Surrogate-model predictions for real and hypothetical materials (not simulated directly):

At the ML-r²SCAN+U and HSE06 level, TeOF3 (space group P212121, orthorhombic) shows an IIR of the strongest band of 373 km/mol.
At the ML-r²SCAN level, Pr2Ho2O7I2 (space group P21, monoclinic) shows an IIR of the strongest band of 1588 km/mol.
According to ML-r²SCAN+rVV10 and r²SCAN, Ba2MgZnS4 (space group R-3m, rhombohedral) has an IIR of the strongest band of 907 km/mol.
According to ML-r²SCAN, K3SiF7 (space group P4/mbm, tetragonal) has an IIR of the strongest band of 932 km/mol.
According to ML-r²SCAN, Ni2Te3O8 (space group C2/c, monoclinic) has an IIR of the strongest band of 1345 km/mol.
According to ML-r²SCAN+U and PBEsol+U, Cr3(MoO4)2 (space group P21/c, monoclinic) has an IIR of the strongest band of 1964 km/mol.
At the ML-r²SCAN and PBEsol+U level, MgMn2As2 (space group I4/mmm, tetragonal) shows an IIR of the strongest band of 753 km/mol.
According to ML-r²SCAN and HSE06, CdCr2Te4 (space group Fd-3m) has an IIR of the strongest band of 612 km/mol.
According to ML-r²SCAN, Na2MoO3(TeO3) (space group P213, cubic) has an IIR of the strongest band of 1785 km/mol.
At the ML-r²SCAN+U and HSE06 level, nickel orthotellurate (Ni3TeO6) (space group R3, rhombohedral) shows an IIR of the strongest band of 1570 km/mol.
According to ML-r²SCAN, Eu6UO12 (space group R-3, rhombohedral) has an IIR of the strongest band of 4913 km/mol.
At the ML-r²SCAN level, BiTeF (space group P63/mmc, hexagonal) shows an IIR of the strongest band of 1092 km/mol.
According to ML-r²SCAN, MgSiAsP (space group I212121, orthorhombic) has an IIR of the strongest band of 436 km/mol.
According to ML-r²SCAN+rVV10 and r²SCAN, AlSiTe (space group R-3m, rhombohedral) has an IIR of the strongest band of 321 km/mol.
According to ML-r²SCAN, MgAu2(SO4)4 (space group Fdd2) has an IIR of the strongest band of 3665 km/mol.
At the ML-r²SCAN level, CaS3O8 (space group C2/c) shows an IIR of the strongest band of 1484 km/mol.
At the ML-r²SCAN+U and HSE06 level, ZnFe(CO3)2 (space group P-1, triclinic) shows an IIR of the strongest band of 3606 km/mol.
According to ML-r²SCAN+rVV10 and r²SCAN, C5H6BiCl4O (space group Cc, monoclinic) has an IIR of the strongest band of 721 km/mol.
According to ML-r²SCAN+rVV10 and HSE06, CoGe12H31C6N5O15 (space group Imm2, orthorhombic) has an IIR of the strongest band of 3197 km/mol.
According to ML-r²SCAN+U and PBEsol+U, Ba3Mn2O7 (space group I4/mmm, tetragonal) has an IIR of the strongest band of 8450 km/mol.
At the ML-r²SCAN level, BaBe3Nb2S4O5 (space group R-3, rhombohedral) shows an IIR of the strongest band of 4697 km/mol.
At the ML-PBEsol+U level, Sr3Lu4Bi4Pd6Pt2O25 (space group I-4) shows an IIR of the strongest band of 4138 km/mol.
At the ML-r²SCAN and HSE06 level, La5Gd3O12 (space group P1, triclinic) shows an IIR of the strongest band of 2326 km/mol.
According to ML-r²SCAN+rVV10 and r²SCAN, Hf2GeTeS7 (space group P-3m1) has an IIR of the strongest band of 2214 km/mol.